Learned estimates of DFT results (not simulated directly).

We ran ML-rev-vdW-DF2 on TlRb<sub>2</sub>I<sub>3</sub> [C2/m, monoclinic] and found that its predicted band gap is 3.3 eV.
We ran ML-HSE06 + spin-orbit coupling on the AlSb<sub>0.25</sub>As<sub>0.75</sub>/AlP<sub>0.3125</sub>As<sub>0.6875</sub> heterojunction, (110) orientation, at the in-plane lattice constant of InP (remark: this method failed a lab check) and found that its CBO (AlAs<sub>0.6875</sub>P<sub>0.3125</sub> relative to AlAs<sub>0.75</sub>Sb<sub>0.25</sub>) is -0.3 eV.
We ran ML-r²SCAN+U on Hf<sub>2</sub>Ni<sub>2</sub>CdO<sub>7</sub> [I4/mmm, tetragonal] (remark: without LO-TO splitting) and found that its highest-frequency Γ mode without LO–TO splitting is 746 cm^-1.
When amorphous Hf51Al49 oxynitride with 49% N is calculated with ML-r²SCAN+rVV10 (remark: a learned potential made the glass), the tensile modulus is 171 GPa.
When the Ge<sub>0.4375</sub>Si<sub>0.5625</sub>/In<sub>0.125</sub>Al<sub>0.625</sub>Ga<sub>0.25</sub>P heterojunction, (001) orientation, at the in-plane lattice constant of Si<sub>0.75</sub>Ge<sub>0.25</sub> is calculated with ML-HSE06 + spin-orbit coupling (remark: this method failed a lab check), the CBO (In<sub>0.125</sub>Al<sub>0.625</sub>Ga<sub>0.25</sub>P relative to Si<sub>0.5625</sub>Ge<sub>0.4375</sub>) is 0.0 eV.
When Fr<sub>2</sub>HPO<sub>4</sub>·2H<sub>2</sub>O [P2<sub>1</sub>/c, monoclinic] is calculated with ML-HSE, the predicted band gap is 6.2 eV.
When Pt<sub>2</sub>Al<sub>4</sub>NpS<sub>2</sub>O [C2/c, monoclinic] is calculated with ML-r²SCAN, the ΔH<sub>f</sub> is -1.5 eV atom⁻¹.
When a stack with a mixed oxide of gadolinium (50%) and rubidium (50%) between amorphous SiO<sub>2</sub> and amorphous HfO<sub>2</sub> at a coverage of 10.9×10¹⁴ cations/cm² is calculated with ML-r²SCAN (remark: a learned potential made the glass; this method failed a lab check; the HfO2 is largely crystalline), the threshold voltage shift ΔV<sub>th</sub> is -1.23 V.
We ran ML-r²SCAN+rVV10 on amorphous Co92P8 oxide (remark: a learned potential made the glass) and found that its ΔE<sub>f</sub> is -1.7 eV atom⁻¹.
We ran ML-DD-RSH-CAM with spin-orbit coupling on Zr<sub>2</sub>Cu<sub>3</sub>KO<sub>6</sub> [C2/m, monoclinic] and found that its predicted band gap is 4.7 eV.
We ran ML-RPBE on the (211) surface of La3CeN4 [Pm-3m] and found that its RPBE E<sub>ad</sub>(OH) is -1.6 eV.
When amorphous Ta49Ti41Hf10 oxide is calculated with ML-r²SCAN with HSE06's shift (remark: a learned potential made the glass; this method failed a lab check), the predicted Tauc gap is 4.3 eV.